A fitted model's guesses for possibly hypothetical materials:

crystal  symmetry  method  reflectance at 650 nm [%]
ZnIn2Si2  P-1, triclinic  ML-r2SCAN meta-GGA  61.8